Estimates, from a fitted model

Columns: ML-estimated coefficient of thermal conductivity [W/mK]; ML-estimated bulk modulus [GPa]; ML-estimated Debye θ [K]; ML-estimated indentation hardness [gigapascals]
FCl, 1.77 7.7 167 0.67
SrPO3, 2.20 68 402 5.2
V0.17Hf0.05Zr0.95Se2, 2.00 46.9 228 2.7
LiSe, 1.60 27.5 262 1.1
Tl0.55Ag0.384Li0.016InTe2, 0.422 26.1 144 1.1
Mg3Al2Ge3O12, 4.30 161 665 14
CsLaO2, 1.94 67 270 3.7
KBiSeO, 0.89 39.4 190 1.1
BaMoF6, 1.73 42.1 273 3.1
P2Au, 2.69 94 284 5.2
CdAsSnP (I-42d), 4.90 60 247 4.0
Al0.5Yb1.5Ge2O7, 3.41 145 458 10
Sr2.6La0.001F0.4, 10.6 14.2 147 0.53
Ca2.93Fe0.07Al2Si3O12H0.28, 5.9 165 810 14
Be3As2, 16.2 83 495 6.0
SiSb6O11, 1.49 43.1 281 4.5
Hf0.25Zr0.75C0.98, 31.0 224 655 25
Cr0.01In0.99P, 34.6 68 297 4.8
Cs3La0.35Bi6.65Se12, 0.446 26.3 147 0.9
Li3Al0.96In0.04P2, 4.72 48.7 544 5.3
Si3N2.226Pr1.484O0.22, 5.9 113 454 11
Li0.4Na0.6F, 7.3 54 538 0.8
EuSbS2O, 1.61 64 246 2.6
GdTlGe2Se6, 0.57 32.7 177 2.0